# Output of a DFT surrogate for known or invented materials

Crystal  Space group  Functional  Remark  Result
C7H5N5  P21/m  ML-r2SCAN  -  average linear thermal expansion coefficient at room temperature 25 ppm/°C
amorphous Bi71Nb15Ga14 oxide  -  ML-r2SCAN  a learned potential made the glass  zero-frequency dielectric constant 26